# A fitted model's guesses for real and hypothetical materials

When the (112) surface of La2Ag3In4Ga (P-4m2) is calculated with ML-r2SCAN, the *NH3 adsorption energy ΔE from r2SCAN is -0.94 eV. When the (013) surface of Au2VSb (Pmma) is calculated with ML-RPBE, the E_ads(C) from RPBE is 3.10 eV. When the (011) surface of La4SnSbN (Cmcm) is calculated with ML-RPBE, the E_ads of OH (RPBE) is -2.28 eV. We ran an ML model of the study of adsorption in HSE06+D4 (starting from r²SCAN's structures) on the (010) surface of HfNb3 (Immm) and found that its H* adsorption energy ΔE_ads (hybrid DFT, HSE06+D4) is -1.24 eV. We ran ML-RPBE on the (120) surface of CrSnBiW (Pmn2_1) and found that its E_ads(H) from RPBE is -0.42 eV. When the (0001) surface of Ti5CuBi3 (P6_3/mcm) is calculated with ML-RPBE, the E_ads(N) from RPBE is -2.30 eV. When the (102) surface of Al2Si8B7Pt14N (Pnma) is calculated with ML-RPBE, the E_ads(C) from RPBE is 2.82 eV. We ran ML-RPBE on the (100) surface of MnRuCo2 (P4/mmm) and found that its E_ads(N) from RPBE is -0.79 eV. We ran ML-r2SCAN on the (101) surface of Sc2TiS (Pnma) and found that its r²SCAN ΔE_ads(H) is -1.32 eV. We ran ML-BEEF-vdW, on RPBE's structures on the (110) surface of FeTh3 (Pm-3m) and found that its H adsorption energy (BEEF-vdW) is -0.62 eV. We ran ML-RPBE on the (110) surface of Ge3N4 (I-43d) and found that its E_ads(O) from RPBE is 1.39 eV. We ran ML-RPBE on the (10-11) surface of Rh3Se2 (R32) and found that its E_ads(N) from RPBE is 1.35 eV. We ran ML-RPBE on the (311) surface of ordered Ta0.5Nb0.5W (Fm-3m) and found that its E_ads of OH (RPBE) is -1.56 eV. We ran ML-r2SCAN on the (100) surface of Ni2V(CN)8 (I4/mcm) and found that its r²SCAN ΔE_ads(O) is 1.17 eV. When the (111) surface of NiSi2Au13 (I4/mmm) is calculated with ML-RPBE, the E_ads(N) from RPBE is 0.63 eV. When the (010) surface of TlFeTe2 (Fdd2) is calculated with an ML model of the study of adsorption in HSE06 (starting from r²SCAN+rVV10's structures), the HSE06 ΔE_ads(S) is 0.62 eV. When the (121) surface of Pr3Pd4Si4 (Immm) is calculated with an ML model of the study of adsorption in HSE06 (starting from r²SCAN+rVV10's structures), the HSE06 ΔE_ads(H) is -0.54 eV. We ran an ML model of the study of adsorption in HSE06 (starting from r²SCAN's structures) on the (102) surface of ordered Hg0.75Zn0.25Te (I-42m) and found that its HSE06 ΔE_ads(C) is 4.80 eV. When the (0001) surface of Bi2BTe4 (R-3m) is calculated with ML-RPBE, the E_ads of COOH (RPBE) is 0.70 eV. We ran ML-r2SCAN on the (100) surface of NiAgIn4 (P4/nbm) and found that its r²SCAN ΔE_ads(Cl) is -1.17 eV. When the (013) surface of RhMoGa (Pnma) is calculated with ML-RPBE, the E_ads(C) from RPBE is 1.80 eV. We ran ML-RPBE on the (001) surface of Sc2Mn4Pt3C3 (Cmcm) and found that its E_ads(O) from RPBE is -0.07 eV. We ran an ML model of the study of adsorption in HSE06+D4 (starting from r²SCAN's structures) on the (100) surface of Cs3AlSb2 (Ibam) and found that its O* adsorption energy ΔE_ads (hybrid DFT, HSE06+D4) is 0.14 eV. We ran ML-RPBE on the (0001) surface of Na4WSe4S (P3) and found that its E_ads(S) from RPBE is 0.44 eV. When the (110) surface of Be2SnSiP4 (I-4) is calculated with ML-RPBE, the E_ads(C) from RPBE is 3.08 eV. When the (001) surface of HfRh (Pmma) is calculated with an ML model of the study of adsorption in HSE06+D4 (starting from r²SCAN's structures), the HSE06-D4 adsorption energy of CO is -1.91 eV. When the (001) surface of Sb9Ir3Se16 (P21/m) is calculated with an ML model of the study of adsorption in HSE06 (starting from r²SCAN's structures), the HSE06 ΔE_ads(H) is 0.23 eV. When the (001) surface of Pt7Au5Be10 (Amm2) is calculated with ML-RPBE, the E_ads(H) from RPBE is -0.07 eV. When the (110) surface of CaRh4P3 (P4/mmm) is calculated with ML-r2SCAN, the *OH adsorption energy ΔE from r2SCAN is -1.21 eV. When the (10-1) surface of Zn4InCu4Rh6 (P2) is calculated with ML-r2SCAN, the r²SCAN ΔE_ads(O) is 0.47 eV. When the (104) surface of Ta5Mn4Co (P4/mmm) is calculated with ML-RPBE, the E_ads(S) from RPBE is -2.97 eV. When the (301) surface of RhZn8 (I4/mmm) is calculated with ML-RPBE, the E_ads(H) from RPBE is 0.02 eV.